Surrogate-model predictions

formula; symmetry; case; functional; migration barrier [eV]
anatase titanium dioxide; -; migration of the Cl_O–V_O pair, +1 charge state; ML-predicted r2SCAN meta-GGA; 2.8
ZrO2; P21/c; Sr migration by the interstitial mechanism, monoclinic, charge +2; ML-estimated r2SCAN meta-GGA; 2.41
rhombohedral lanthanum aluminate; -; interstitial Br diffusion, -1 charge state; ML-predicted r2SCAN meta-GGA; 1.22
zinc-blende aluminum arsenide; -; interstitial Zr diffusion, neutral; ML-predicted HSE06 hybrid DFT; 1.9
corundum alumina; -; interstitial Fe diffusion, neutral; ML-r2SCAN meta-GGA; 2.16